## amorphous Si0.66W0.25B0.09O2.205
ML-r2SCAN+rVV10 results
remark: a learned potential made the glass
density: 3.26 g/cc

## melt-quenched amorphous 24.2In2O3-39.8HfO2-26.1ZnO-9.9SnO2 (mol%)
ML-r2SCAN+rVV10 results
remark: a learned potential made the glass
density: 7.55 g/cc